Surrogate-model predictions

Task: estimate the ML-estimated r2SCAN+rVV10 result for the Mo-ended Mo₂B(001)/Cr(110) interface (remark: this method has passed no lab check, and failed one on pairs that react).
Answer: work of separation W_sep 4.99 J m-2

Task: estimate the ML-estimated r2SCAN+rVV10 result for Ru(101̄0) [P6₃/mmc]/ZrO₂(100) [P4₂/nmc] (remark: this method failed a lab check: work of separation).
Answer: work of separation W_sep 1.82 J m-2

Q: What does ML-estimated r2SCAN+rVV10 give for ZrTe(112̄0) [P6̄m2]/RuP₂(010) [Pnnm] (remark: this method failed a lab check: work of separation)?
A: The work of separation W_sep is 1.88 J m-2.

Task: estimate the ML-estimated r2SCAN+rVV10 result for ScPt₃(100) [Pm3̄m]/Ag(111) [Fm3̄m].
Answer: work of separation W_sep 2.86 J m-2

Q: What does ML-estimated r2SCAN+rVV10 give for FePt(100) [P4/mmm]/TaAs(103) [I4₁md]?
A: The work of separation W_sep is 3.15 J m-2.

Q: What does ML-estimated r2SCAN+rVV10 give for the ZrC(110)/Ir(111) interface (remark: this method has passed no lab check, and failed one on pairs that react)?
A: The work of separation W_sep is 4.89 J m-2.

Task: estimate the ML-estimated r2SCAN+rVV10 result for CrO₂(100) [P4₂/mnm]/NbPd₃(101) [I4/mmm].
Answer: work of separation W_sep 3.59 J m-2

Task: estimate the ML-estimated r2SCAN+rVV10 result for the MoSi₂(110)/Pb(111) interface (remark: this method has passed no lab check, and failed one on pairs that react).
Answer: work of separation W_sep 1.45 J m-2